Approximate values: calculated results with some random noise added.

[approximate hybrid DFT (HSE06)] The metastable (4+/3+) CTL below the CBM for the complex formed by Zr incorporated on the Hf sublattice and S incorporated on the O sublattice in monoclinic hafnium oxide is about 3.7 eV.
Modelling the complex formed by Ge incorporated on the Al sublattice and Cl incorporated on the O sublattice in alpha-alumina with approximate hybrid DFT (HSE06), one finds that the metastable (2+/+) CTL below the CBM is 3.86 eV.
Question: For Si on Al's site next to interstitial H in zinc-blende AlAs (F-43m), what is the metastable (+/0) CTL below the CBM in approximate hybrid DFT (HSE06)? Answer: 1.72 eV.
If you need the metastable (3+/2+) CTL below the CBM for the complex formed by the H interstitial and a vacant O site in corundum (alumina), approximate hybrid DFT (HSE06) gives 4.66 eV.
The approximate hybrid DFT (HSE06) metastable (4+/3+) CTL below the CBM for the complex formed by W incorporated on the Hf sublattice and N incorporated on the O sublattice in ordered Hf0.5Zr0.5O2 (Pc, #7, chemically ordered alloy) (remark: a level of N_O–W_Hf may be missing) is about 4.19 eV.
The approximate hybrid DFT (HSE06) prediction for the metastable (0/-) CTL below the CBM of the complex formed by Hf incorporated on the La sublattice and F incorporated on the O sublattice in A-lanthanum oxide is about 1.07 eV.
According to approximate hybrid DFT (HSE06), the metastable (0/-) CTL below the CBM for the complex formed by a vacant Y site and F incorporated on the O sublattice in cubic yttrium oxide equals 4.44 eV.
